- Sc3CoC4 on O-terminated diamond(001): ML-r²SCAN with HSE06 band edges (remark: this method failed a lab check) electron barrier 3.64 eV
- In2CuZr (P4/nmm): ML-PBEsol + SOC phonon-limited resistivity at 300 K 20.1 μΩ cm
- YHfTaRu2 (I-4m2): ML-r²SCAN bulk modulus 153 GPa
- VB (Cmcm), (111) surface: ML-RPBE adsorption energy of CO by RPBE -1.47 eV